Machine-learning estimates, not calculations

At the estimated r²SCAN+rVV10 level, AlTi4N3(0001)/Ag2SeO4(001) (remark: this method failed a lab check: work of separation) shows a work of separation of 5.96 J/m².
At the estimated r²SCAN+rVV10 level, WTe2(001)/SrBi2O4(100) (remark: this method failed a lab check: work of separation) shows a work of separation of 0.27 J/m².
At the estimated r²SCAN+rVV10 level, the Al(001)/Nb2O5(111) (B-type pentoxide structure) interface (remark: this method failed a lab check: a work of adhesion's change between two substrates) shows a work of separation of 1.37 J/m².
At the estimated r²SCAN+rVV10 level, TaAs(103)/BaPd(111) shows a work of separation of 1.57 J/m².
According to estimated r²SCAN+rVV10, PdHg(101)/Ba3SnO(111) has a work of separation of 1.79 J/m².
At the estimated r²SCAN+rVV10 level, Fm-3m Ag(100) on Fm-3m CaTe(100) (remark: this method failed a lab check: work of separation) shows a work of separation of 0.84 J/m².
According to estimated r²SCAN+rVV10, AgSbF6(100)/Tl2PtCl6(100) has a work of separation of 0.34 J/m².
According to estimated r²SCAN+rVV10, Ti2N(110)/PbTe(100) (remark: this method failed a lab check: work of separation) has a work of separation of 2.19 J/m².
According to estimated r²SCAN+rVV10, Sn(110)/Ag(100) has a work of separation of 1.65 J/m².
At the estimated r²SCAN+rVV10 level, HfH2(101)/Sn(101) shows a work of separation of 1.89 J/m².
According to estimated r²SCAN+rVV10, NbAs(001)/Nb3S4(11-20) has a work of separation of 2.8 J/m².
At the estimated r²SCAN+rVV10 level, VB(111)/As2Te3(100) (remark: this method failed a lab check: work of separation) shows a work of separation of 1.21 J/m².
At the estimated r²SCAN+rVV10 level, WB(001)/hexagonal La(0001) shows a work of separation of 3.27 J/m².
At the estimated r²SCAN+rVV10 level, TmIn3(110)/LaRh2(110) shows a work of separation of 3.11 J/m².
According to estimated r²SCAN+rVV10, Ba3SnO(110)/FeSn(10-10) has a work of separation of 1.05 J/m².
According to estimated r²SCAN+rVV10, R-3m Bi(0001) on Im-3m W(111) has a work of separation of 2.21 J/m².
At the estimated r²SCAN+rVV10 level, YIr2(100)/LaBO3(100) (remark: this method failed a lab check: work of separation) shows a work of separation of 1.38 J/m².
At the estimated r²SCAN+rVV10 level, Na(100)/BaMg2Sb2(0001) (remark: this method failed a lab check: work of separation) shows a work of separation of 0.54 J/m².
According to estimated r²SCAN+rVV10, Na(110)/W2C(101) has a work of separation of 1.53 J/m².
At the estimated r²SCAN+rVV10 level, TbAs(100)/BaB2Se6(001) (remark: this method failed a lab check: work of separation) shows a work of separation of 0.42 J/m².
At the estimated r²SCAN+rVV10 level, cubic LaAlO3(110)/ZrSe3(001) shows a work of separation of 0.47 J/m².
According to estimated r²SCAN+rVV10, MnBi(10-10)/NbFeSb(110) (remark: this method failed a lab check: work of separation) has a work of separation of 2.24 J/m².
According to estimated r²SCAN+rVV10, Pt(100)/Ag3PO4(100) (remark: this method failed a lab check: work of separation) has a work of separation of 1.87 J/m².
According to estimated r²SCAN+rVV10, Fm-3m Ir2P(111) on Fm-3m HoN(100) (remark: this method failed a lab check: work of separation) has a work of separation of 2.42 J/m².